compound & symmetry & functional & heat of formation [eV/atom] \\
\hline
orthorhombic YMg4Zn2 & Cmmm & ML-r²SCAN & -0.16 \\
orthorhombic V4Rh2Pt3 & Immm & ML-r²SCAN & -0.52 \\